Surrogate-model predictions

| Compound | System | Method | Complex binding energy, Ca_In(-1) + O_i(+2) → Ca_In–O_i(+1) [eV] |
|---|---|---|---|
| bixbyite In2O3 | O atom at an interstitial site beside Ca replacing an In atom | ML-HSE06 | 1.68 |